Estimated by a model fitted to DFT

* TmMg(100) on top of BaO<sub>2</sub>(110): ML-estimated r2SCAN+rVV10 (remark: this method failed a lab check: work of separation) work of separation 4.4 J m-2
* Mg(0001)/HfO<sub>2</sub>(101) (tetragonal zirconia structure) interface: ML-estimated r2SCAN+rVV10 (remark: this method failed a lab check: a work of adhesion's change between two substrates) work of separation 0.6 J m-2